Properties predicted by machine learning for real and hypothetical materials (not simulated directly)

ML-r2SCAN+rVV10 run on amorphous La45Pb30Nb18Ba7 oxide (remark: a learned potential made the glass) finished: density ρ = 6.6 g/cm^3